ML estimates for possibly hypothetical materials.

ML-r2SCAN run on Zr12Ta8Ti5 (space group P-31c) finished: stiffness matrix element C12 = 98 GPa
ML-r²SCAN+rVV10 run on CrTeSe4 (space group P2/m, #10) finished: stiffness matrix element C12 = 22 GPa
ML-r2SCAN run on DyV6Sn6 (space group Fm-3m, #225) finished: stiffness matrix element C12 = 57 GPa
ML-r2SCAN run on VRhSi (space group Pnma, #62) finished: stiffness matrix element C12 = 142 GPa